| formula | symmetry | case | functional | remark | result |
|---|---|---|---|---|---|
| NH4CsWS4 | #82 | - | ML-r2SCAN+rVV10 | - | hole mass (in the ab plane) 5.0 m_e |
| RbSc3TaTeSe5 | Amm2 | - | ML-r2SCAN+rVV10 | - | wavelength (dip in reflectance) 572 nm |
| Hf2Ge5 | Pmmn | - | ML-DFT (r2SCAN) | - | permittivity at 633 nm (ε2) 28.3 |
| La4CuSi5Pd4 | P63/mmc | - | ML-DFT (r2SCAN) | - | longitudinal sound speed 4.89 km/s |
| YTcO4 | #15 | (010) slab, from the bulk band edges | ML-hybrid DFT (HSE06) | - | electron affinity 4.82 eV |
| ScZnGa2 | #123 | - | ML-DFT (r2SCAN) | - | wavelength (dip in reflectance) 697 nm |
| junction between Hg0.6875Cd0.3125Te and ZnTe on a (001) CdTe substrate | - | - | ML-HSE06+SOC | - | estimated first layer's gap 0.133 eV |
| AlNi4La3 | #139 | - | ML-DFT (r2SCAN) | - | cohesive energy with spin-orbit coupling 4.49 eV/atom |
| ScNiSb | #1 | - | ML-DFT (r2SCAN) | - | reflectance (633 nm) 47.1 % |
| TbSr2La2YTe6 | P-3m1 | - | ML-r2SCAN+rVV10 | - | Young's modulus 68 GPa |
| Ba3AgAu2 | #65 | - | ML-DFT (r2SCAN) | - | elastic constant (C12) 24 GPa |
| La2Mg3In2 | #12 | - | ML-DFT (r2SCAN) | - | longitudinal sound speed 4.01 km/s |
| La3Rh | #62 | - | ML-DFT (r2SCAN) | - | highest plasma frequency 2.13 eV |
| Sb16Se84 glass | - | - | ML-r2SCAN+rVV10 | a learned potential made the glass | mean coordination 2.2 |
| Rb2MoBr6 | R-3 | - | ML-r2SCAN+U+rVV10 shifted to the HSE06 gap | - | birefringence at long wavelengths 0.077 |
| Dy9Y3AlSi3Hg2 | #71 | - | ML-DFT (r2SCAN) | - | lowest plasma frequency 1.29 eV |
| Au2O3 | #164 | - | ML-DFT (r2SCAN) | - | electron mass (along c) 1.23 m_e |
| Y3ScRu4 | #123 | - | ML-DFT (r2SCAN) | - | interband ε2 (3 eV) 10.5 |
| Sm3Al3Ga3Sb2Pt4 | #166 | - | ML-DFT (r2SCAN) | - | cohesive energy with spin-orbit coupling 4.75 eV/atom |
| NiSnP4O12 | #15 | - | ML-r2SCAN shifted to the HSE06 gap | - | estimated onset above band gap 0.059 eV |
| Mg2PtO4 | #95 | - | ML-r2SCAN+U and HSE06 | - | refractive index 2.02 |
| Zr3In2Si7Os6Pt3 | #38 | - | ML-DFT (r2SCAN) | - | unscreened plasma energy of free electrons 2.52 eV |
| Ti72Se28 glass | - | - | ML-r2SCAN+rVV10 | a learned potential made the glass | mean coordination 10.5 |
| BaV2F12 | P3m1 | - | ML-DFT (r2SCAN) | - | largest spin moment within a sphere 0.80 μB |